A fitted model's guesses for possibly hypothetical materials:

Mg7Zn5O12 (P-3m1) / ML-DFT-r2SCAN / ε∞ (r2SCAN) 3.6
Bi2MnGaO6 (P1) / ML-DFT-HSE06 / high-frequency dielectric constant ε∞ 5.6
ZnAl2N2Te (Cmc2_1) / ML-DFT-r2SCAN / ε∞ (r2SCAN) 6.1
Rb8Li(CN2)3(N3)3 (R3m) / ML-DFT-r2SCAN / high-frequency dielectric constant ε∞ 2.5
ordered W0.5Mo0.5SeO (P-3m1) / ML-DFT-HSE06 / high-frequency dielectric constant ε∞ 10
Sr2BiInS5 (Cmc21) / ML-DFT-r2SCAN / ε∞ (r2SCAN) 6.5
potassium silver trifluoride (Pnma) / ML-PBEsol+U / high-frequency dielectric constant ε∞ 4.3
MgSnP2 (P4_12_12) / ML-DFT-HSE06 / high-frequency dielectric constant ε∞ 7.5
distrontium germanide (Pnma) / ML-DFT-r2SCAN / ε∞ (r2SCAN) 12
LaSbSiO6 (P-6c2) / ML-DFT-HSE06 / high-frequency dielectric constant ε∞ 3.4
Na2CeBr6 (P-3m1) / ML-r2SCAN and r2SCAN+rVV10 / high-frequency dielectric constant ε∞ 3.6
Li3GaSiO5 (P4_22_12) / ML-DFT-r2SCAN / ε∞ (r2SCAN) 2.8
Ra2Pb3O8 (C2/m) / ML-r2SCANh / high-frequency dielectric constant ε∞ 4.1
Li4Pa3NbO12 (R3) / ML-DFT-r2SCAN / high-frequency dielectric constant ε∞ 4.5
Ba4Sr3BrClF12 (P-6) / ML-DFT-r2SCAN / ε∞ (r2SCAN) 2.6
SnTiO4 (I4_1/a) / ML-DFT-r2SCAN / high-frequency dielectric constant ε∞ 5.3
Rb2CaYbSb2 (P-4m2) / ML-DFT-r2SCAN / ε∞ (r2SCAN) 5.9
PtAlNbO6 (Pna2_1) / ML-B3LYP / high-frequency dielectric constant ε∞ 5.5
Ba6Y2ZrBe2O23 (P-42_1m) / ML-DFT-HSE06 / high-frequency dielectric constant ε∞ 3.2
GaGeCO6 (P-1) / ML-DFT-r2SCAN / high-frequency dielectric constant ε∞ 3.0
ZnIn2SnP4 (I-4) / ML-r2SCANh / high-frequency dielectric constant ε∞ 9
Fe2ScSbS5 (P1) / ML-DFT-HSE06 / high-frequency dielectric constant ε∞ 9
CaYCuSe3 (P1) / ML-DFT-r2SCAN / ε∞ (r2SCAN) 7.0
Al2CdInAsSe7 (P-42m) / ML-r2SCAN and r2SCAN+rVV10 / high-frequency dielectric constant ε∞ 6.9
SrNbAsO6 (P312) / ML-DFT-HSE06 / high-frequency dielectric constant ε∞ 3.6
SrGaAlTe4 (I-4) / ML-r2SCANh / high-frequency dielectric constant ε∞ 6.9
C4H14Cl4N2Sn (P2_1/c) / ML-DFT-r2SCAN / ε∞ (r2SCAN) 2.7
Sr2Ga3AuO8 (P3m1) / ML-DFT-r2SCAN / ε∞ (r2SCAN) 3.7
Y2MgSiO6 (P2_1/c) / ML-HSE06, on the structure from r2SCAN+U / high-frequency dielectric constant ε∞ 3.6
Bi2AlYO6 (R3) / ML-HSE06, on the structure from r2SCAN+U / high-frequency dielectric constant ε∞ 4.9
InYF6 (R-3) / ML-DFT-HSE06 / high-frequency dielectric constant ε∞ 2.0
KFe3GeTe6O18 (C2/c) / ML-DFT-HSE06 / high-frequency dielectric constant ε∞ 4.1